non-crystalline hafnium niobium zirconium lead oxide (Hf₀.₅₉Nb₀.₂Zr₀.₁₆Pb₀.₀₅O₂.₀₅) by ML-r²SCAN (remark: a learned potential made the glass) => zero-frequency dielectric constant 21.0
Sc₈RhPd₂ (C2/m) by ML-r²SCAN => unscreened plasma frequency 1.81 eV
Mn₃Ni₁₅SnGe₄Pt (R3̄m), neutral missing Ni atom (V(Ni)), Ni-rich conditions by ML-r²SCAN => formation energy 0.42 eV
Fm3̄m LiBr(100)/Pm3̄m VIr₃(100) interface, lattice match 3 by ML-r2SCAN+rVV10 (remark: this method failed a lab check) => work of separation per unit area 1.28 J/m^2
PtGe₂O₆ (P3̄) by ML-r²SCAN => estimated VBM–CBM gap 2.20 eV
Mo/ZnO(0001) Schottky junction by ML-r²SCAN => γ_int -0.24 J/m^2
a-HfSiO₄–Sb₃Ti interface by ML-r²SCAN (remark: a learned potential made the glass; this method failed a lab check) => metal gate effective work function 4.59 eV
CaHfO₃/SrHf₀.₇₅Sn₀.₂₅O₃ heterostructure, (001) orientation, at the in-plane lattice constant of PrScO₃ by an ML model of a dielectric-dependent hybrid + spin-orbit coupling (remark: this method failed a lab check) => conduction band discontinuity ΔEc (positive if higher in SrHf₀.₇₅Sn₀.₂₅O₃) -0.11 eV
amorphous Ge24Se52Te24 by ML-r²SCAN (remark: a learned potential made the glass) => zero-frequency dielectric constant 11.4
CaBS₂(SH) (P4cc) by ML-r2SCAN, quasi-harmonic to first order => average linear CTE at 300 K (r2SCAN) 19.0 10⁻⁶/K
K2BaSnTe4 (I-42m) by ML-r²SCAN => shear modulus G 9.7 GPa
non-crystalline SiNbON (24.9 at.% Si, 14 at.% Nb, 14.1 at.% O and 47.1 at.% N) by ML-r2SCAN+rVV10 (remark: a learned potential made the glass) => density ρ 3.95 g/cm³
P-3m1 SrMg2As2(0001) on I-42d CuInS2(101) by ML-r2SCAN+rVV10 (remark: this method failed a lab check) => work of separation per unit area 0.81 J/m^2
Ti₉O₃N₁₀ (P2₁/m), temperature: 300 by ML-r²SCAN => average LTC at 300 K excluding isotope scattering, from r2SCAN Boltzmann transport calculations 4.9 W/m·K
K₂Li₂ZrSe₄ (C2/m) by ML-r²SCAN => effective mass of a hole (m*h) 0.75 m_e
CsNaTiF₆ (P1̄) by ML-r²SCAN => bulk modulus 24.2 GPa